ML-r2SCAN+rVV10 predicts that HgIn2S4 (C2/m) has a density-of-states mass md* for holes of 2.71 m₀.
ML-HSE06 predicts that C7H14ClSbO2 (Pm) has an estimated min. direct gap of 5.40 eV.